Crystal; Space group; System; Theory; Migration barrier [eV]
Ge2 N2 O1; No. 36; germanium diffusion via vacancies, ion charge: 2, path: the easiest; ML-r²SCAN on a learned potential's paths; 1.86
SrPdCr2O8; P-3; Cr migration by the interstitial mechanism, charge: 2, path: the easiest; ML-r²SCAN on a learned potential's paths; 1.42
FeSi-type PdAl; -; aluminum interstitial migration, path: the easiest; ML-r²SCAN on a learned potential's paths; 0.22
strontium zinc selenide (SrZn3Se4); No. 215; zinc diffusion via vacancies, ion charge: 2, path: the easiest; ML-HSE06 on a learned potential's paths; 0.80
Ga2SnH16C7Cl6O2; No. 102; hydrogen diffusion via vacancies, ion charge: 2, path: the easiest; ML-HSE06 on a learned potential's paths; 0.56
rhenium rhodium silicide (ReRhSi3); No. 60; rhenium interstitial migration, ion charge: 1, path: the easiest; ML-r²SCAN+rVV10 on a learned potential's paths; 1.36
Ge2 O3 S2 Sr1; No. 14; strontium interstitial migration, ion charge: 3, path: the easiest; ML-r²SCAN on a learned potential's paths; 1.00
barium yttrium nickel oxide (BaYNiO4); No. 62; barium interstitial migration, ion charge: 3, path: the easiest; ML-HSE06 on a learned potential's paths; 0.83
barium monotelluride; No. 225; barium interstitial migration, ion charge: 2, path: the easiest; ML-r²SCAN+rVV10 on a learned potential's paths; 0.71
radium chromium protactinium oxide (Ra2CrPaO6); No. 225; oxygen diffusion via vacancies, ion charge: -2, path: the easiest; ML-r²SCAN on a learned potential's paths; 0.95
intermetallic Zn3PdAl2; No. 123; zinc interstitial migration, path: the easiest; ML-r²SCAN on a learned potential's paths; 0.12
Se12 Sn2 Sr3 Ti1 Zn3; No. 19; strontium interstitial migration, ion charge: 2, path: the easiest; ML-r²SCAN on a learned potential's paths; 0.72
intermetallic BaCu; No. 40; barium interstitial migration, path: the easiest; ML-r²SCAN on a learned potential's paths; 0.17
aluminum phosphide (Al9P); No. 123; phosphorus diffusion via vacancies, path: the easiest; ML-HSE06 on a learned potential's paths; 1.40
bixbyite gadolinium sesquioxide; -; gadolinium diffusion via vacancies, ion charge: 3, path: the easiest; ML-HSE06 on a learned potential's paths; 2.45
Br1 P1 Se1; No. 14; bromine interstitial migration, ion charge: 1, path: the easiest; ML-HSE06 on a learned potential's paths; 0.45
Ba1 Ge1 Li2 S3 Se1; No. 8; lithium diffusion via vacancies, ion charge: 1, path: the easiest; ML-HSE06 on a learned potential's paths; 0.56
copper zinc tin sulphide; No. 2; copper interstitial migration, ion charge: 1, path: the easiest; ML-HSE06 on a learned potential's paths; 0.16
lanthanum zirconium oxide; No. 227; oxygen interstitial migration, ion charge: -2, path: the easiest; ML-r²SCAN on a learned potential's paths; 2.06
silver beryllium gallium selenide (AgBe2GaSe4); No. 121; silver diffusion via vacancies, ion charge: 1, path: the easiest; ML-HSE06 on a learned potential's paths; 1.00
Ge1 O6 Ta1 Tc1; No. 15; germanium interstitial migration, ion charge: 2, path: the easiest; ML-HSE06 on a learned potential's paths; 1.14
intermetallic Li2Ni2Al; No. 15; lithium interstitial migration, path: the easiest; ML-r²SCAN on a learned potential's paths; 0.13
SrAuAl; Pnma; Al migration by the vacancy mechanism, path: the easiest; ML-r²SCAN on a learned potential's paths; 1.59
Ag2 Ni1 O2 Se2 Sr2; No. 11; silver interstitial migration, ion charge: 1, path: the easiest; ML-HSE06 on a learned potential's paths; 0.04